Nb–La–Ti–O glass (16.4 at.% Nb, 13.8 at.% La, 2.6 at.% Ti and 67.1 at.% O) was studied in ML-r2SCAN+rVV10 (remark: a learned potential made the glass), where its formation energy equals -3.33 eV/atom.

Within ML-r2SCAN+rVV10, amorphous Ta30Se52Te18 (remark: a learned potential made the glass) is found to have a formation energy of -0.65 eV/atom.

Within ML-r2SCAN+rVV10, InSbS glass (atomic ratio In:Sb:S = 8:25:67) (remark: a learned potential made the glass) is found to have a formation energy of -0.21 eV/atom.

Within ML-r2SCAN+rVV10, Zn–In–Ge–O glass (17.4 at.% Zn, 14.1 at.% In, 10 at.% Ge and 58.5 at.% O) (remark: a learned potential made the glass) is found to have a formation energy of -1.70 eV/atom.

Ti–Ba–O glass (21.9 at.% Ti, 17.2 at.% Ba and 60.9 at.% O) was studied in ML-r2SCAN+rVV10 (remark: a learned potential made the glass), where its formation energy equals -3.36 eV/atom.

B–Si–Al–O glass (17.3 at.% B, 11.7 at.% Si, 8.7 at.% Al and 62.3 at.% O) was studied in ML-r2SCAN+rVV10 (remark: a learned potential made the glass), where its formation energy equals -2.80 eV/atom.

amorphous Hf96Fe4 oxide was studied in ML-r2SCAN+rVV10 (remark: a learned potential made the glass), where its formation energy equals -3.68 eV/atom.

BN:H glass (59 at.% B, 21 at.% N and 20 at.% H, ρ = 2.021 g/cm³) was studied in ML-r2SCAN+rVV10 (remark: a learned potential made the glass), where its formation energy equals -0.34 eV/atom.

amorphous B72H16Zr9Mo3 at 2.484 g/cm³ was studied in ML-r2SCAN+rVV10 (remark: a learned potential made the glass), where its formation energy equals 0.00 eV/atom.

amorphous In52Ga27Ta12Si9 oxide was studied in ML-r2SCAN+rVV10 (remark: a learned potential made the glass), where its formation energy equals -2.15 eV/atom.

Within ML-r2SCAN, amorphous Fe66Pd29Co5 (remark: a learned potential made the glass) is found to have a formation energy of 0.07 eV/atom.

Zr–Mg–O–N glass (35 at.% Zr, 3.5 at.% Mg, 37.5 at.% O and 24 at.% N) was studied in ML-r2SCAN+rVV10 (remark: a learned potential made the glass), where its formation energy equals -2.79 eV/atom.